Crystal; Method; Remark; Material density [g cm⁻³]
a-ZnInSnOx (Zn:In:Sn = 70:18:12); ML-r²SCAN+rVV10; a learned potential made the glass; 6.07
amorphous aluminum silicon hafnium lanthanum oxynitride (Al0.38Si0.32Hf0.16La0.14O0.764N0.651); ML-r²SCAN+rVV10; a learned potential made the glass; 4.88
a-Al0.69Ti0.18Ca0.13O1.53; ML-r²SCAN+rVV10; a learned potential made the glass; 3.24
a-Se0.61As0.28Sb0.11; ML-r²SCAN+rVV10; a learned potential made the glass; 4.64
Ni0.51Fe0.36Sr0.13 metallic glass; ML-r2SCAN; a learned potential made the glass; 6.91
a-Se0.63Sb0.21As0.16; ML-r²SCAN+rVV10; a learned potential made the glass; 4.87
amorphous As17Ge24Se59; ML-r²SCAN+rVV10; a learned potential made the glass; 4.30
Ti0.6Sr0.4OxNy glass (N/(N+O) = 0.06); ML-r²SCAN+rVV10; a learned potential made the glass; 4.15
a-Si0.39Al0.36Hf0.25O1.82; ML-r²SCAN+rVV10; a learned potential made the glass; 4.40
amorphous aluminum boron oxynitride (Al0.75B0.25O0.333N0.778); ML-r²SCAN+rVV10; a learned potential made the glass; 2.92
a-P0.36Hf0.36Ti0.28O2.18; ML-r²SCAN+rVV10; a learned potential made the glass; 5.01
amorphous Al63La31Si6 oxide; ML-r²SCAN+rVV10; a learned potential made the glass; 4.29